# Properties predicted by machine learning (not simulated directly)

We ran ML-r2SCAN+rVV10 with HSE06 band edges on the half-Heusler HoNiSb(110)/zircon-type HfSiO₄(100) heterojunction (remark: 4f levels left out) and found that its valence band lineup (HoNiSb measured from HfSiO₄) is 4.96 eV.